Cu3In2Si3O12 in Ia-3d by ML-DFT-r2SCAN → vibrational free energy F_vib at T = 1000 K -176 meV atom⁻¹
RbGd2In12CuS13 in Cmcm by ML-DFT-r2SCAN → vibrational free energy F_vib at T = 298 K -37 meV atom⁻¹
Sc2Mg2CuAuZn2 in P-4m2 by ML-DFT-r2SCAN → transverse sound velocity 2.6 km s⁻¹
Sc2CoMnO6 in P2_1/c by ML-DFT-r2SCAN → Weiss constant θ 82 K